Estimated by a model fitted to DFT

Formula  Functional  Remark  W_sep [J m-2]
cubic zinc sulfide (110) on lanthanum copper oxysulfide (001)  ML-estimated r²SCAN+rVV10  -  0.77
PtIn₂(111) on zirconium molybdate (201̄)  ML-estimated r²SCAN+rVV10  this method failed a lab check: work of separation  0.71
P63/mmc Tl(0001) on P4/mmm TiAl(101)  ML-estimated r²SCAN+rVV10  -  1.67
aluminum diboride (101̄1) on neodymium aluminate (101̄4)  ML-estimated r²SCAN+rVV10  this method failed a lab check: work of separation  1.65
palladium monotelluride (101̄1) on Pd₃Sn(100)  ML-estimated r²SCAN+rVV10  -  2.3
lithium iodide (110) on potassium hexachlorostannate (110)  ML-estimated r²SCAN+rVV10  -  0.19
CuAu(101) on a M′-fergusonite-structured yttrium tantalate (010) substrate  ML-estimated r²SCAN+rVV10  this method failed a lab check: a work of adhesion's change between two substrates  0.69
Pm-3n W(110) on P63/mmc Re(0001)  ML-estimated r²SCAN+rVV10  -  5.49
scandium trialuminide (111) on calcium hexafluoroplatinate (011̄2)  ML-estimated r²SCAN+rVV10  this method failed a lab check: work of separation  3.52
YGa₂(101̄1) on hafnium tritelluride (001)  ML-estimated r²SCAN+rVV10  -  1
Pd₃Sn(111) on YCu₅(0001)  ML-estimated r²SCAN+rVV10  -  3.48
molybdenum(100) on SrSn(111)  ML-estimated r²SCAN+rVV10  -  2.18